Approximate values from a learned model for known or invented materials (not calculations):

Sc4Pd3O12(100) [P-1] covered by α-Ga(111) by ML-r2SCAN+rVV10 with HSE06 band edges (remark: this method failed a lab check) -> Schottky barrier height for electrons 0.63 eV
TiSi2-type RuAl2(001) covered by cubic Cu3Au(111) by ML-r2SCAN+rVV10 with HSE06 band edges (remark: this method failed a lab check) -> Schottky barrier height for electrons 0.78 eV
orthorhombic Si2N2O(100) covered by orthorhombic Ni2Ge(001) by ML-r2SCAN+rVV10 with HSE06 band edges (remark: this method failed a lab check) -> Schottky barrier height for electrons 4.20 eV
orthorhombic BaTiO3(010) covered by fcc Au(110) by ML-r2SCAN+rVV10 with HSE06 band edges (remark: this method failed a lab check) -> Schottky barrier height for electrons 0.71 eV
cation-ordered rock-salt Li3NbO4(110) covered by tetragonal CoPt(001) by ML-r2SCAN+rVV10 with HSE06 band edges (remark: this method failed a lab check) -> Schottky barrier height for electrons 1.37 eV
cubic Ag2O(110) covered by rock-salt NdS(100) by ML-r2SCAN+rVV10 with HSE06 band edges (remark: this method failed a lab check; 4f levels left out) -> Schottky barrier height for electrons -0.03 eV
tetragonal InGaSb2(100) [zincblende (110)] covered by β-Mn-type Mo3Al2C(100) by ML-r2SCAN+rVV10 with HSE06 band edges (remark: this method failed a lab check) -> Schottky barrier height for electrons 0.01 eV
orthorhombic YF3(101) covered by antiperovskite Ti3InN(111) by ML-r2SCAN+rVV10 with HSE06 band edges (remark: this method failed a lab check) -> Schottky barrier height for electrons 2.93 eV
tetragonal Ga2AsP(100) [zincblende (110)] covered by hexagonal Mo2GaC(0001), lattice match 2 by ML-r2SCAN+rVV10 with HSE06 band edges (remark: this method failed a lab check) -> Schottky barrier height for electrons 0.81 eV
orthorhombic Sr2Nb2O7(010) covered by α-Pt2Si(100) by ML-r2SCAN+rVV10 with HSE06 band edges (remark: this method failed a lab check) -> Schottky barrier height for electrons 0.29 eV
orthorhombic Sc2S3(001) covered by hexagonal Re(0001) by ML-r2SCAN+rVV10 with HSE06 band edges (remark: this method failed a lab check) -> Schottky barrier height for electrons 0.15 eV
trigonal Ag2BaS2(0001) covered by fcc Al(110), lattice match 2 by ML-r2SCAN+rVV10 with HSE06 band edges (remark: this method failed a lab check) -> Schottky barrier height for electrons 0.30 eV